Surrogate-model predictions

Li_i-Be_i in monoclinic HfO2 was studied in ML-estimated HSE, where its binding energy (positive if they attract) (Be_i(+2) + Li_i(+1) → Be_i–Li_i(+3)) equals -0.27 eV.

Li on C's site next to interstitial C in 4H-SiC (P63mc) was studied in ML-HSE, where its binding energy (positive if they attract) (Li_C(+1) + C_i(+2) → Li_C–C_i(+3)) equals 3.85 eV.

Cu_i-Zr_Zn in cubic ZnS was studied in estimated HSE, where its binding energy (positive if they attract) (Zr_Zn(+2) + Cu_i(+1) → Zr_Zn–Cu_i(+3)) equals -0.66 eV.

Cu_i-V_Si in diamond cubic Si was studied in surrogate HSE, where its binding energy (positive if they attract) (v_Si(0) + Cu_i(+1) → v_Si–Cu_i(+1)) equals 1.22 eV.